Surrogate-model predictions for real and hypothetical materials (not simulated directly).

1. Ti0.9Al0.1O1.95 in contact with Ge: ML-r²SCAN with hybrid band edges (remark: a learned potential made the glass; this method failed a lab check) conduction-edge offset (barrier for electrons) 1.15 eV
2. Sr (111) on TaB (111): ML-r²SCAN+rVV10 (remark: this method failed a lab check) interfacial work of separation 2.01 J/m^2